These calculated values have been blurred a little, so none is exact

Within approximate hybrid DFT (HSE06), an oxygen monovacancy neighboring lithium at the gallium position (V_{O}–Li_{Ga}) in monoclinic gallium sesquioxide is found to have an ε(0/+1) − Ev of 1.03 eV.
Phosphorus at the tellurium position neighboring sodium at the cadmium position (P_{Te}–Na_{Cd}) in zincblende cadmium(II) telluride [F4̄3m] was studied in approximate hybrid DFT (HSE06), where its ε(-2/-1) − Ev equals 1.21 eV.
Within approximate hybrid DFT (HSE06), Sr on Hf's site next to Ta on Hf's site in HfO2 [Pca21] (remark: some electrons of Sr_Hf–Ta_Hf(-6) may be the host's own; Sr_Hf–Ta_Hf(-6) may not be converged; Sr_Hf–Ta_Hf(-7) may not be converged; some electrons of Sr_Hf–Ta_Hf(-7) may be the host's own) is found to have an ε(-7/-6) − Ev of 5.84 eV.
Silicon at the aluminum position neighboring silicon at the aluminum position (Si_{Al}–Si_{Al}) in zincblende aluminium arsenide [F4̄3m] was studied in approximate hybrid DFT (HSE06), where its ε(0/+2) − Ev equals 1.17 eV.
Within approximate hybrid DFT (HSE06), C on N's site next to a vacancy of N in BN [F-43m] (remark: C_N–v_N can rearrange into a lower defect) is found to have an ε(0/+1) − Ev of 0.96 eV.
Within approximate hybrid DFT (HSE06), Mg on Sc's site next to Zr on Sc's site in cubic Sc2O3 [Ia-3] is found to have an ε(0/+1) − Ev of 0.21 eV.
Within approximate hybrid DFT (HSE06), Cl on O's site next to F on O's site in alpha-Al2O3 [R-3c] is found to have an ε(-2/0) − Ev of 7.67 eV.
Titanium at the silicon position neighboring magnesium at the silicon position (Ti_{Si}–Mg_{Si}) in beta-trisilicon tetranitride [P6₃/m] was studied in approximate hybrid DFT (HSE06) (remark: some electrons of Mg_Si–Ti_Si(-3) may be the host's own), where its ε(-3/-2) − Ev equals 5.13 eV.
Within approximate hybrid DFT (HSE06), titanium at the aluminum position neighboring oxygen at the nitrogen position (Ti_{Al}–O_{N}) in wurtzite aluminium nitride [P6₃mc] is found to have an ε(+1/+2) − Ev of 2.46 eV.
Boron at the silicon position neighboring boron at the silicon position (B_{Si}–B_{Si}) in hafnon (hafnium(IV) silicate) was studied in approximate hybrid DFT (HSE06) (remark: the host may rearrange around B_Si–B_Si(+1); a lower state of B_Si–B_Si(+1) may be missing), where its ε(-2/+1) − Ev equals 1.65 eV.
Yttrium at the zirconium position neighboring niobium at the zirconium position (Y_{Zr}–Nb_{Zr}) in monoclinic zirconium(IV) oxide [P2₁/c] was studied in approximate hybrid DFT (HSE06), where its acceptor ionization energy (-1/0) equals 3.53 eV.
A germanium monovacancy neighboring silicon at the germanium position (V_{Ge}–Si_{Ge}) in rutile germanium(IV) oxide [P4₂/mnm] was studied in approximate hybrid DFT (HSE06) (remark: Si_Ge–v_Ge(-4) may not be converged; Si_Ge–v_Ge can rearrange into a lower defect), where its ε(-4/-3) − Ev equals 1.97 eV.
Within approximate hybrid DFT (HSE06), an indium monovacancy neighboring hafnium at the indium position (V_{In}–Hf_{In}) in indium gallium zinc oxide [P2/m] (long-range-ordered alloy) (remark: the host may rearrange around Hf_In–v_In(+1); Hf_In–v_In can rearrange into a lower defect) is found to have an ε(-1/+1) − Ev of 0.54 eV.
Nitrogen at the oxygen position neighboring lanthanum at the hafnium position (N_{O}–La_{Hf}) in hafnium zirconate [Pc] (long-range-ordered alloy) was studied in approximate hybrid DFT (HSE06), where its ε(0/+2) − Ev equals 2.01 eV.
Magnesium at the copper position neighboring chlorine at the oxygen position (Mg_{Cu}–Cl_{O}) in red copper oxide [Pn3̄m] was studied in approximate hybrid DFT (HSE06) (remark: Cl_O–Mg_Cu(0) can rearrange into a lower defect; Cl_O–Mg_Cu can rearrange into a lower defect), where its ε(0/+1) − Ev equals 1.01 eV.
Within approximate hybrid DFT (HSE06), a gallium monovacancy neighboring beryllium at the gallium position (V_{Ga}–Be_{Ga}) in CuAu-I ordered InGaAs₂ (long-range-ordered alloy) (remark: Be_Ga–v_Ga(-1) can rearrange into a lower defect; Be_Ga–v_Ga can rearrange into a lower defect) is found to have an ε(-2/-1) − Ev of -0.16 eV.